Estimates, from a fitted model

Columns: ML-estimated Debye temperature [K]; ML-estimated bulk modulus [GPa]
V$_{3}$Co is 535 204
CsLuGe [P$\bar{6}$2m, #189] is 147 24.6
SnSb2 is 200 43.7
Re$_{0.52}$In$_{0.48}$ is 294 155
Yb$_{10}$FeGe$_{7}$ is 229 69
Ni0.9Sc0.1 is 436 176
Zn$_{4}$Cu$_{5}$S$_{3}$O$_{18}$ is 395 77
Zn2Ba2Sb2OF2 is 225 52
Dy10Al3Co is 222 54
PrVSn$_{3}$ is 241 76
Rh$_{0.37}$Ru$_{0.63}$ [Fm$\bar{3}$m, #225] is 504 285
ZrRh$_{2}$ is 330 205
Mo$_{5}$P$_{2}$B is 497 278
FeSe$_{0.4815}$S$_{0.4815}$ is 234 40.7
TmCuAsO is 269 110
Nd$_{3}$Bi$_{4}$Pt$_{3}$ is 178 98
V$_{2}$Fe$_{11}$P$_{3}$ is 454 172
Co$_{6}$Mo$_{6}$N is 462 306
LiZn$_{0.24}$Ga$_{0.76}$ is 381 46.3
TbSc$_{2}$Si$_{2}$ is 418 86
V$_{0.8}$Ru$_{1.2}$ is 415 258
Sr$_{8}$Tl$_{5}$N$_{10}$F is 255 64
CDyMo$_{2}$Si$_{2}$ is 413 171
Cs$_{12}$La$_{4}$Se$_{13}$ is 136 18.7
La$_{2}$Ni$_{1.67}$Cd$_{0.94}$Zn$_{0.06}$ [P4/mbm, #127] is 202 56
As$_{3}$Na$_{3}$Ti$_{2}$ is 264 42.9
Ni0.06Fe0.94Si is 664 188
Mo$_{0.96}$Rh$_{0.04}$ is 438 264
Zr2Al0.26Sn0.74C is 439 141
Ba$_{6}$EuSn$_{4}$S$_{15}$ is 213 39.3
BaLi2Ca2Sn2 is 249 32.0
CoSiGeRu is 422 196